Surrogate-model predictions for known or invented materials (not calculations):

## NaPaAs2 (R-3m, No. 166)
ML-DFT-r2SCAN results
CBM effective mass: 7.8 m_0

## Rb2UI2Cl4 (C2/m, No. 12)
ML-r²SCAN+U results
CBM effective mass: 18.4 m_0

## NaMg2GaTe4 (I-42m, No. 121)
ML-r²SCAN+rVV10 results
CBM effective mass: 0.34 m_0

## SrAlF4 (C2/m)
ML-DFT-r2SCAN results
CBM effective mass: 0.84 m_0

## Hf3Ni4Sb4 (I-42m, No. 121)
ML-DFT-r2SCAN results
CBM effective mass: 0.73 m_0

## KSbP2S6 (P21, No. 4)
ML-DFT-r2SCAN results
CBM effective mass: 2.65 m_0

## Nb2S5 (Pbam, No. 55)
ML-DFT-r2SCAN results
CBM effective mass: 0.91 m_0

## Gd6CdHg2Te4S8 (Pm, No. 6)
ML-DFT-r2SCAN results
CBM effective mass: 0.61 m_0